ScSn(PO4)2 [C2/m], 300 K; ML-r²SCAN+U; lattice thermal conductivity (c) 3.2 W/(m K)
sodium erbium fluoride (NaErF4) [P2/c], 300 K; ML-r²SCAN+rVV10; lattice thermal conductivity (c) 3.0 W/(m K)
TiNb2O6F2 [P-3], 300 K; ML-r²SCAN+rVV10; lattice thermal conductivity (c) 2.4 W/(m K)
La2Br5 [P2_1/m], 300 K; ML-r²SCAN+rVV10; lattice thermal conductivity (c) 1.2 W/(m K)